Machine-learning estimates, not calculations

compound, theory, remark, work of separation [J/m^2]
Pnma SrNbO3(100) on Fm-3m NaBr(110), ML-predicted r2SCAN+rVV10, this method failed a lab check: work of separation, 1.1
P4/mmm CoPt(100) on I4/mmm KrF2(101), ML-predicted r2SCAN+rVV10, this method failed a lab check: work of separation, 3.8
cubic Bi₂Ru₂O₇(100)/tetragonal TiGa₃(001) junction, ML-predicted r2SCAN+rVV10, -, 2.6
W(110) (Im-3m)/trigonal Ti₃O(0001) junction, ML-predicted r2SCAN+rVV10, -, 5.9
Pbcn Mo2C(111) on P63mc CdS(11-20), ML-predicted r2SCAN+rVV10, this method failed a lab check: work of separation, 2
tetragonal SeO₂(100)/rhombohedral NaYS₂(0001) junction, ML-predicted r2SCAN+rVV10, -, 0.5
rhombohedral MgB₉N(0001)/cubic CdTe(111)B junction, ML-predicted r2SCAN+rVV10, -, 0.8
tetragonal WSi₂(101)/cubic Li(100) junction, ML-predicted r2SCAN+rVV10, -, 2.3
hexagonal NbSe₂(0001)/tetragonal YVO₄(100) junction, ML-predicted r2SCAN+rVV10, this method failed a lab check: work of separation, 0.4
tetragonal Ni₃P(110)/hexagonal LiPd(10-10) junction, ML-predicted r2SCAN+rVV10, -, 2.9
trigonal MgO₂H₂(0001)/orthorhombic Cu₂ZnSiS₄(010) junction, ML-predicted r2SCAN+rVV10, -, 0.2
tetragonal Gd₂BiO₂(101)/tetragonal CsN₃(110) junction, ML-predicted r2SCAN+rVV10, this method failed a lab check: work of separation, 0.4